Task: estimate the ML-r2SCAN with hybrid band edges result for Mg2Y2O5 on a single-layer WS2 substrate (remark: a learned potential made the glass; this method failed a lab check).
Answer: conduction band offset (barrier for electrons) 2.97 eV

Task: estimate the ML-r2SCAN with hybrid band edges result for Ta0.6B0.4O2.1 on a Si substrate (remark: a learned potential made the glass; this method failed a lab check).
Answer: conduction band offset (barrier for electrons) 0.81 eV

Q: What does ML-r2SCAN with hybrid band edges give for Er0.5Ga0.5O0.91N0.39 on a 4H-SiC substrate (remark: a learned potential made the glass; this method failed a lab check; 4f levels left out)?
A: The conduction band offset (barrier for electrons) is -0.52 eV.

Task: estimate the ML-r2SCAN with hybrid band edges result for P0.8Lu0.2O2.3 on a GaN substrate (remark: a learned potential made the glass; this method failed a lab check).
Answer: conduction band offset (barrier for electrons) 4.57 eV

Q: What does ML-r2SCAN with hybrid band edges give for B0.5Si0.5O0.7N0.7 on a 4H-SiC substrate (remark: a learned potential made the glass; this method failed a lab check)?
A: The conduction band offset (barrier for electrons) is 2.92 eV.

Task: estimate the ML-r2SCAN with hybrid band edges result for AlO1.29N0.14 on a single-layer MoTe2 substrate (remark: a learned potential made the glass; this method failed a lab check).
Answer: conduction band offset (barrier for electrons) 1.39 eV

Task: estimate the ML-r2SCAN with hybrid band edges result for Nd0.8Mg0.2O1.4 on a single-layer WSe2 substrate (remark: a learned potential made the glass; this method failed a lab check; 4f levels left out).
Answer: conduction band offset (barrier for electrons) 2.82 eV

Q: What does ML-r2SCAN with hybrid band edges give for Sm0.5Zr0.5O1.07N0.46 on a Ga2AsSb substrate (remark: a learned potential made the glass; this method failed a lab check; 4f levels left out)?
A: The conduction band offset (barrier for electrons) is 1.74 eV.

Task: estimate the ML-r2SCAN with hybrid band edges result for amorphous Ta0.9Sn0.1O2.45 on GaN (remark: a learned potential made the glass; this method failed a lab check).
Answer: conduction band offset (barrier for electrons) 1.09 eV

Task: estimate the ML-r2SCAN with hybrid band edges result for LuO1.09N0.27 on a GaN substrate (remark: a learned potential made the glass; this method failed a lab check).
Answer: conduction band offset (barrier for electrons) 0.99 eV

Task: estimate the ML-r2SCAN with hybrid band edges result for amorphous Y0.7Hf0.3O1.65 on InP (remark: a learned potential made the glass; this method failed a lab check).
Answer: conduction band offset (barrier for electrons) 2.51 eV

Q: What does ML-r2SCAN with hybrid band edges give for Ti0.9Zr0.1O1.71N0.19 on a GaAs substrate (remark: a learned potential made the glass; this method failed a lab check)?
A: The conduction band offset (barrier for electrons) is 0.48 eV.